Estimates for ideal, clean interfaces

I4/m Hf5Te4(110) on Pm-3m HfIr3(110)
functional: ML-predicted r2SCAN+rVV10
work of separation: 3.17 J/m²

cubic V$_{3}$Sn(100)/cubic ScS(100) interface
functional: ML-predicted r2SCAN+rVV10
work of separation: 1.68 J/m²

orthorhombic Pt$_{2}$Ge$_{3}$(100)/face-centered cubic Ni(111) interface
functional: ML-predicted r2SCAN+rVV10
work of separation: 3.37 J/m²

L12 Ni$_{3}$Si(110)/ferroelectric orthorhombic HfO$_{2}$(100) interface
functional: ML-predicted r2SCAN+rVV10
remark: this method failed a lab check: work of separation
work of separation: 1.91 J/m²